Surrogate-model predictions

Within estimated HSE06 hybrid DFT, Te replacing O adjacent to Al replacing Hf (Te_O–Al_Hf) in monoclinic HfO2 is found to have a binding energy E_b (positive means attraction) for (Al_Hf-Te_O) (q = +5) from Al_Hf (q = -1) + Te_O (q = +6) of 4.01 eV.